Machine-learning estimates, not calculations

Within estimated HSE06, Al on Mo's site next to P on S's site in 2H-MoS2 in P63/mmc is found to have a binding energy (positive if they attract) (between neutral defects) of 0.5 eV.

Within ML-estimated HSE06, substitutional Te on the P site in the first coordination shell of the P monovacancy in zinc-blende InP in F-43m is found to have a binding energy (positive if they attract) (Fermi level at the valence band's top) of -0.46 eV.

The 1NN complex of a single Cr interstitial with Fe on the Ga sublattice in zinc-blende GaAs was studied in surrogate HSE06, where its binding energy (positive if they attract) (Fe_Ga(0) + Cr_i(+1) → Fe_Ga–Cr_i(+1)) equals 0.73 eV.

The Ag interstitial with charge 0 in Al2O3 (θ-phase) was studied in ML-predicted r2SCAN, where its migration barrier equals 0.19 eV.

The 1NN complex of the F_O substitutional defect with one Be atom in place of a host Hf atom in HfSiO4 in I41/amd was studied in ML-HSE06 (remark: shallow levels aren't counted), where its location of ε(+1/-1) above the valence band edge equals 0.89 eV.

Within ML-predicted HSE06, the In_Al-S_N pair in w-AlN (remark: shallow levels aren't counted) is found to have a 0/-1 ionization level above the VBM of 5.5 eV.

Within ML-predicted HSE06, F substituting for O immediately neighbouring a single Ga atom replacing O in HfZrO4 in Pc (an ordered alloy) is found to have a complex binding energy for total charge +2 of 0.2 eV.

Within ML-predicted HSE06, interstitially diffusing Fe in the 0 charge state in diamond is found to have a migration barrier of 1.23 eV.

Within estimated HSE06, Ge on Si's site next to a vacancy of Si in silicon is found to have a binding energy, neutral complex from neutral partners of 0.43 eV.

W at a site normally held by Ga paired with Fe occupying one Ga site at nearest-neighbour distance in wurtzite GaN was studied in ML-HSE06 (remark: shallow levels aren't counted), where its E(+1/0) − E_VBM equals 2.4 eV.

Within surrogate HSE06, a complex of an Au_C substitution and a Ga atom occupying a Si site in 3C-SiC is found to have a binding energy for all-neutral constituents of 1.88 eV.

Within estimated HSE06, a Co_i interstitial beside a Si atom occupying an O site in monoclinic ZrO2 is found to have a complex binding energy, Si_O(-2) + Co_i(+1) → Si_O–Co_i(-1) of 1.27 eV.

A single Mg atom replacing Zn in the first coordination shell of a single S vacancy in zinc-blende ZnS in F-43m was studied in estimated HSE06, where its binding energy associated with Mg_Zn(0) + v_S(-1) → Mg_Zn–v_S(-1) equals 0.36 eV.

C interstitial [0] in HfO2 in Pca21 (polar orthorhombic) was studied in ML-estimated r2SCAN, where its activation energy for migration equals 1.39 eV.

Within surrogate r2SCAN, the S interstitial carrying total charge -2 in quartz-type GeO2 is found to have a rate-limiting migration barrier of 0.53 eV.

Within estimated HSE06, Cd substituting for La next to Sr on the La site in rhombohedral perovskite LaAlO3 (remark: shallow levels aren't counted) is found to have a position of the 0/-1 level above the VBM of 0.58 eV.